# Approximate values from a learned model

crystal & functional & shortest interfacial contact distance [angstrom] \\
\hline
C2/m TaTe2(20-1) on P-6c2 BaTiSi3O9(0001) & ML-r²SCAN+rVV10 & 2.8 \\
hexagonal MoTe2(0001)/monoclinic Zn3Mo2O9(10-2) stack & ML-r²SCAN+rVV10 & 2.9 \\
α-Al(111)/hexagonal InN(10-10) stack & ML-r²SCAN+rVV10 & 1.9 \\
cubic RbF(100)/cubic Cs2PbCl6(111) stack & ML-r²SCAN+rVV10 & 3.3 \\
hexagonal BeO(10-10)/tetragonal BaSrTi2O6(110) [perovskite (100)] stack & ML-r²SCAN+rVV10 & 1.7 \\
Fd-3m MgCu2(111) on Fm-3m Na2S(111) & ML-r²SCAN+rVV10 & 2.5 \\
rutile IrO2(100)/orthorhombic MgSiN2(010) stack & ML-r²SCAN+rVV10 & 1.7 \\
P4/mbm Hf3Ge2(100) on Fd-3m Si(100) & ML-r²SCAN+rVV10 & 2.4 \\
P63/mmc Ti(0001) on I-42m Cu2ZnSiTe4(001) & ML-r²SCAN+rVV10 & 2.5 \\
B2 HoRh(110)/cubic La2Hf2O7(110) stack & ML-r²SCAN+rVV10 & 2.2 \\
cubic CaS(100)/CaCu5-type YCo5(10-10) stack & ML-r²SCAN+rVV10 & 2.4 \\
rock-salt PaN(100)/cubic AlP(110) stack & ML-r²SCAN+rVV10 & 2.4 \\
tetragonal BaO2(001)/cubic SrTiO3(110) stack & ML-r²SCAN+rVV10 & 2.4 \\
trigonal CaI2(0001)/hexagonal WS2(0001) stack & ML-r²SCAN+rVV10 & 3.7 \\
Pnma NdScO3(001) on P-3m1 BaMg2As2(0001) & ML-r²SCAN+rVV10 & 2.0 \\
C2/m Ni3Sn4(100) on Pm-3m FeCo(110) & ML-r²SCAN+rVV10 & 2.3 \\
P21/c Ba2TiO4(001) on Fm-3m Cu(111) & ML-r²SCAN+rVV10 & 2.0 \\
tetragonal MnIr(101)/orthorhombic Si2N2O(110) stack & ML-r²SCAN+rVV10 & 2.0 \\
I4/mmm CaO2(001) on P42/mnm SnO2(100) & ML-r²SCAN+rVV10 & 2.5 \\
Pm-3m Na3OCl(110) on Pmn21 Cu2CdSiS4(110) & ML-r²SCAN+rVV10 & 2.0 \\
trigonal MgO2H2(0001)/cubic GaN(110) stack & ML-r²SCAN+rVV10 & 1.7 \\
Fd-3m LaPt2(110) on Amm2 La4O4Se3(110), fit 2 & ML-r²SCAN+rVV10 & 2.2 \\
cubic BP(110)/cubic Ca(110) stack & ML-r²SCAN+rVV10 & 2.6 \\
cubic LaH2(110)/cubic Li2Te(111) stack & ML-r²SCAN+rVV10 & 1.8 \\